Estimates, from a fitted model

For each compound: ML-estimated highest optical mode frequency [cm⁻¹]; ML-estimated total thermal conductivity [W/(m K)]; ML-estimated bulk modulus [GPa]; ML-estimated volume per atom [Å³]; ML-estimated shear modulus [GPa]
LiInBr$_4$, 315 0.87 13.9 30 7.2
Y2PtSe4, 230 1.51 67 24 29
Nd$_4$YVO$_{10}$, 754 1.62 129 14.5 60
Rb$_3$AlBr$_6$, 327 0.414 12.9 36 6.0
Ba$_{0.9}$Eu$_{0.1}$Mn$_6$ [Pm$\bar{3}$m, No. 221], 289 2.68 61 17.4 39
Ag$_6$SeI$_4$ [P4/mnc, No. 128], 180 0.190 30.7 28 9
Rb2CeCl6, 282 1.02 14.4 31 7.0
Na2PdN2, 854 5.2 57 14.1 34
Be$_2$MgH$_6$, 2094 9.0 34.7 8.9 26
Nd$_6$Al$_4$Fe$_2$B$_2$O$_{21}$, 1009 3.16 177 11.2 78
AgVH$_2$I$_2$O$_9$, 1776 0.79 34.2 12.9 18
AlLi(PS$_3$)$_2$, 642 1.99 27.3 21 16
LuSeIO3 [Pnma], 782 1.86 48.5 19.8 20
Y2MnTe2SO4, 658 2.19 65 18.4 31
Ag$_8$SnTe$_6$, 182 0.268 41.6 26 12
Eu6Nb6Br2O23, 801 2.74 129 14.0 59
HfBr$_2$SnCl$_4$, 291 0.68 17.9 29 9
KY$_6$CNO$_{10}$, 1242 2.16 121 14.3 50
SbSe, 199 1.03 39.8 27 18
Ca$_2$FeTeO$_6$, 741 3.73 165 11.7 79
YGe$_2$, 239 14.3 76 21 32
Cs3PrBr6, 166 0.462 13.2 43 6.0
HfO$_3$, 985 6.4 160 11.4 78
GdIO, 482 2.73 38.1 25 24